Properties predicted by machine learning for possibly hypothetical materials (not calculations)

formula	space group	method	volume [Å³/atom]
Zr₁₅YGe₁₆	Cm	ML-DFT (r2SCAN)	19
Sr₃CuIn₃	Imm2	ML-DFT (r2SCAN)	32
AlScWN₄	Pnma	ML-DFT (r2SCAN)	12
Ag₂HgSnTe₂Ga₂	P1	ML-HSE06+D3	26
Na₃CuMo₂O₈	Fd3̄m	ML-r2SCAN+U+rVV10	13
La₂Cu₃CaGa₄	P4̄m2	ML-DFT (r2SCAN)	21
CuMnSnTe4	Imma	ML-DFT (r2SCAN)	28
CdZnB4C16N16	P-3m1	ML-HSE06+D3	17